{"formula": "two-layer CuC2NH2Br slab", "xc": "ML-r²SCAN+rVV10", "remark": "this method failed a lab check", "interfacial work of separation [J m⁻²]": 0.269}
{"formula": "two-layer NiS2 slab", "xc": "ML-r²SCAN+rVV10", "remark": "this method failed a lab check", "interfacial work of separation [J m⁻²]": 0.448}
{"formula": "two-layer BiPd2O2 slab", "xc": "ML-r²SCAN+rVV10", "remark": "this method failed a lab check", "interfacial work of separation [J m⁻²]": 0.528}
{"formula": "bilayer CdAlCl4", "xc": "ML-r²SCAN+rVV10", "remark": "this method failed a lab check", "interfacial work of separation [J m⁻²]": 0.165}
{"formula": "two-layer FeCl2 slab", "xc": "ML-r²SCAN+rVV10", "remark": "this method failed a lab check", "interfacial work of separation [J m⁻²]": 0.207}
{"formula": "bilayer AgBiP2S6", "xc": "ML-r²SCAN+rVV10", "remark": "this method failed a lab check", "interfacial work of separation [J m⁻²]": 0.267}
{"formula": "two-layer FeNi2TeSe slab", "xc": "ML-r²SCAN+rVV10", "remark": "this method failed a lab check", "interfacial work of separation [J m⁻²]": 0.407}
{"formula": "two-layer InI2 slab", "xc": "ML-r²SCAN+rVV10", "remark": "this method failed a lab check", "interfacial work of separation [J m⁻²]": 0.179}
{"formula": "two-layer KSiTe3 slab", "xc": "ML-r²SCAN+rVV10", "remark": "this method failed a lab check", "interfacial work of separation [J m⁻²]": 0.268}
{"formula": "two-layer HfSe3 slab", "xc": "ML-r²SCAN+rVV10", "remark": "this method failed a lab check", "interfacial work of separation [J m⁻²]": 0.339}
{"formula": "two-layer HfTiTe slab", "xc": "ML-r²SCAN+rVV10", "remark": "this method failed a lab check", "interfacial work of separation [J m⁻²]": 0.467}
{"formula": "two-layer La2TeBr2 slab", "xc": "ML-r²SCAN+rVV10", "remark": "this method failed a lab check", "interfacial work of separation [J m⁻²]": 0.212}